Rough figures, taken from calculations and perturbed at random

## rutile GeO2 (P42/mnm), Si on Ge's site next to a vacancy of O
approximate HSE06 results
complex binding energy ((Si_Ge–V_O)^{0} formed from Si_Ge^{0} + V_O^{0}, energy cost of separating the pair): 0.28 eV

## α-quartz SiO2, diffusion of interstitial Pt, neutral
approximate HSE06 results
E_mig along [0 0 1]: 0.16 eV

## AlN, Y-Y pair (YAl–YAl)
approximate HSE06 results
complex binding energy ((Y_Al–Y_Al)^{0} formed from Y_Al^{0} + Y_Al^{0}, energy cost of separating the pair): 0 eV

## zircon-type ZrSiO4, F-vacancy pair (FO–VZr)
approximate HSE06 results
transition level ε(-1/-3) measured from the VBM: 2.38 eV

## rutile SnO2, migration of the F_O–V_O pair, +3 charge state
approximate r²SCAN results
remark: The guest and the vacancy have formal charges of one sign, so they may repel, and be kept together only by the definition
E_m (3D): 1.65 eV

## baddeleyite-type HfO2, vacancy-H pair (V_Hf–H_i)
approximate HSE06 results
remark: the host may rearrange around v_Hf–H_i(0)
transition level ε(0/-1) measured from the VBM: 1.58 eV

## monoclinic ordered Hf0.5Zr0.5O2 (No. 7), Y-vacancy pair (YZr–VO), an ordered alloy
approximate HSE06 results
complex binding energy ((Y_Zr–V_O)^{-1} formed from Y_Zr^{-1} + V_O^{0}, energy cost of separating the pair): -0.01 eV

## 2H-WSe2 (P63/mmc), Cl on Se's site next to a vacancy of W
approximate HSE06 results
complex binding energy (neutral defects, energy cost of separating the pair): 2.68 eV

## monoclinic ZrO2, vacancy-H pair (V_O–H_i)
approximate HSE06 results
remark: the atom fills the vacancy
complex binding energy ((V_O–H_i)^{+1} formed from V_O^{0} + H_i^{+1}, energy cost of separating the pair): 2.7 eV

## hexagonal La2O3, diffusion of interstitial B, +3 charge state
approximate r²SCAN results
remark: The lowest form's or the saddle's largest moves, in the smaller cell and then in HSE06, add up to over 0.8 Å, so HSE06's value is less sure
2D migration barrier in the (0 0 1) plane: 1.08 eV

## monoclinic ZnGaInO4 (No. 10), W-F pair (W_In–F_i), an ordered alloy
approximate HSE06 results
remark: W_In(+3) may not be converged; F_i can rearrange into a lower defect
complex binding energy (Fermi level in the middle of the gap, energy cost of separating the pair): 1.57 eV

## rutile TiO2, Mg-H pair (Mg_Ti–H_i)
approximate HSE06 results
remark: sensitive to the host's soft mode; the host may rearrange around Mg_Ti–H_i(+1)
complex binding energy ((Mg_Ti–H_i)^{+1} formed from Mg_Ti^{0} + H_i^{+1}, energy cost of separating the pair): -0.09 eV

## GaAs, Si-Zn pair (SiAs–ZnGa)
approximate HSE06 results
complex binding energy (neutral defects, energy cost of separating the pair): 0.04 eV

## Sc2O3 (Ia-3), Ge migration by the vacancy mechanism, bixbyite, on Sc's site, paired with a vacancy of Sc, charge -2
approximate r²SCAN results
E_m (3D): 2.69 eV

## ZnSe, zinc divacancy (VZn–VZn)
approximate HSE06 results
remark: v_Zn–v_Zn can rearrange into a lower defect
complex binding energy ((V_Zn–V_Zn)^{-4} formed from V_Zn^{-2} + V_Zn^{-2}, energy cost of separating the pair): -1.24 eV

## 4H-SiC, Ga-C pair (Ga_Si–C_i)
approximate HSE06 results
transition level ε(+1/0) measured from the VBM: 1.15 eV

## beta-Ga2O3, gallium–oxygen divacancy (VGa–VO)
approximate HSE06 results
remark: v_Ga–v_O can rearrange into a lower defect; v_Ga can rearrange into a lower defect
complex binding energy ((V_Ga–V_O)^{-1} formed from V_Ga^{-3} + V_O^{+2}, energy cost of separating the pair): 3.55 eV

## hcp Co, migration of the Mo_Co–V_Co pair
approximate r²SCAN results
E_m (3D): 0.93 eV

## wurtzite GaN (P63mc), Mn on Ga's site next to a vacancy of Ga
approximate HSE06 results
complex binding energy ((Mn_Ga–V_Ga)^{+1} formed from Mn_Ga^{+1} + V_Ga^{0}, energy cost of separating the pair): 0.99 eV

## bixbyite In2O3 (No. 206), O-site C (CO)
approximate HSE06 results
remark: the host may rearrange around C_O(+4)
transition level ε(+4/+2) measured from the VBM: 2.25 eV

## zinc-blende CdTe (F-43m), Ga on Cd's site next to In on Cd's site
approximate HSE06 results
complex binding energy (Fermi level in the middle of the gap, energy cost of separating the pair): -0.64 eV

## CaF2 (Fm-3m), O on F's site next to a vacancy of Ca
approximate HSE06 results
remark: O_F–v_Ca(+1) can rearrange into a lower defect; the host may rearrange around O_F–v_Ca(+1); O_F–v_Ca can rearrange into a lower defect; the host may rearrange around O_F(+1); the host may rearrange around v_Ca(0)
complex binding energy ((O_F–V_Ca)^{+1} formed from O_F^{+1} + V_Ca^{0}, energy cost of separating the pair): 3.57 eV

## Y2O3 (Ia-3), Sc migration by the vacancy mechanism, bixbyite, on Y's site, paired with a vacancy of Y, charge -3
approximate r²SCAN results
E_m (3D): 2.94 eV

## molybdenite (MoS2) (No. 194), F-O pair (FS–OS)
approximate HSE06 results
transition level ε(+1/0) measured down from the CBM: 0.29 eV